Formula & Theory & Remark & Valence offset (film less substrate) [eV] \\
\hline
Pm-3m Ca3SnO(100) on P2/c GdTaO4(001) & ML-r2SCAN+rVV10 with HSE06 band edges & 4f levels left out & 5.72 \\
I4mm BaSrTi2O6(110) [perovskite (100)] on P3221 SiO2(10-10) & ML-r2SCAN+rVV10 with HSE06 band edges & - & 1.47 \\
I-42d ZnGeAs2(100) on R-3m CsICl2(01-12) & ML-r2SCAN+rVV10 with HSE06 band edges & - & 1.35 \\
rhombohedral Ga₂O₃(011̄2)/BaTe(100) heterostructure & ML-r2SCAN+rVV10 with HSE06 band edges & - & -2.70 \\
HfSe₃(101̄)/AuGaS₂(110) (I4̄2d) heterostructure & ML-r2SCAN+rVV10 with HSE06 band edges & - & 0.51 \\
Fd-3m MgRh2O4(110) on I-42d CuGaSe2(110) & ML-r2SCAN+rVV10 with HSE06 band edges & - & -0.82 \\
GaSb(111)A/InNbO₄(010) heterostructure & ML-r2SCAN+rVV10 with HSE06 band edges & - & 3.81 \\
Ga₇Te₁₀(011̄2)/Bi₂TeO₆(010) heterostructure & ML-r2SCAN+rVV10 with HSE06 band edges & - & 2.15 \\
PbTe(100)/Bi₂Se₃(0001) heterostructure & ML-r2SCAN+rVV10 with HSE06 band edges & - & 0.98 \\
InGaZnO₄(112̄0)/CuInS₂(110) heterostructure & ML-r2SCAN+rVV10 with HSE06 band edges & - & -1.87 \\
RuP₂(010)/Ca₂GeO₄(010) heterostructure, lattice match 2 & ML-r2SCAN+rVV10 with HSE06 band edges & - & 2.54 \\
Ho₂O₃(110)/YOF(0001) heterostructure & ML-r2SCAN+rVV10 with HSE06 band edges & 4f levels left out & 0.79 \\
KNbO₃(010)/InN(112̄0) heterostructure & ML-r2SCAN+rVV10 with HSE06 band edges & - & -1.98 \\
Ba₄Sb₂O(001)/SrTe(100) heterostructure & ML-r2SCAN+rVV10 with HSE06 band edges & - & 0.94 \\
GaAs(111)B/InN(0001)B heterostructure, lattice match 2 & ML-r2SCAN+rVV10 with HSE06 band edges & - & 1.09 \\
Cs₂Se₃(110)/TiS₃(001) heterostructure & ML-r2SCAN+rVV10 with HSE06 band edges & - & 0.45 \\
GdNbO₄(010)/CuGaS₂(110) heterostructure, lattice match 2 & ML-r2SCAN+rVV10 with HSE06 band edges & 4f levels left out & -3.05 \\
rhombohedral Ga₂O₃(0001)/GdTaO₄(010) heterostructure & ML-r2SCAN+rVV10 with HSE06 band edges & 4f levels left out & 0.71 \\
R3m InGaZnO4(11-20) on Fm-3m Be2C(111), fit 2 & ML-r2SCAN+rVV10 with HSE06 band edges & - & -2.81 \\
Ca₂ZnN₂(001)/Tb₂O₂Te(101) heterostructure & ML-r2SCAN+rVV10 with HSE06 band edges & 4f levels left out & 0.08 \\
AgCu₂PS₄(110)/Y₂MoO₆(010) heterostructure, lattice match 2 & ML-r2SCAN+rVV10 with HSE06 band edges & - & 2.05 \\
rhombohedral Ga₂O₃(0001)/Bi₂SiO₅(100) heterostructure, lattice match 2 & ML-r2SCAN+rVV10 with HSE06 band edges & - & -0.24 \\
MgTe(112̄0)/BP(110) heterostructure & ML-r2SCAN+rVV10 with HSE06 band edges & - & -0.84 \\
Cu₃NbSe₄(100)/ZrS₃(001) heterostructure, lattice match 2 & ML-r2SCAN+rVV10 with HSE06 band edges & - & 1.29 \\
P3121 GeO2(10-10) on Fd-3m MgAl2O4(100) & ML-r2SCAN+rVV10 with HSE06 band edges & - & -0.53 \\
SnO(001)/trigonal SiO₂(101̄0) heterostructure & ML-r2SCAN+rVV10 with HSE06 band edges & - & 4.42 \\
BaTe(100)/Ba₃SiO₅(110) heterostructure & ML-r2SCAN+rVV10 with HSE06 band edges & - & 1.34 \\
AlInP₂(112) [zincblende (110)]/hexagonal MoTe₂(0001) heterostructure & ML-r2SCAN+rVV10 with HSE06 band edges & - & -0.58 \\
P63mc GaN(11-20) on Cmce Bi2TeO6(010) & ML-r2SCAN+rVV10 with HSE06 band edges & - & 0.76 \\
YTaO₄(001)/CuGaS₂(110) heterostructure & ML-r2SCAN+rVV10 with HSE06 band edges & - & -3.06 \\
CuAlS₂(101)/MgO(100) heterostructure & ML-r2SCAN+rVV10 with HSE06 band edges & - & 1.57 \\
BaZnF₄(010)/Ga₂AsP(100) [zincblende (110)] heterostructure & ML-r2SCAN+rVV10 with HSE06 band edges & - & -5.21 \\